ML-r2SCAN+rVV10 gives I4/mmm WSi2(110) on F-43m BeTe(110) (remark: this method failed a lab check) a work of separation (WoS) of 1.08 J m-2.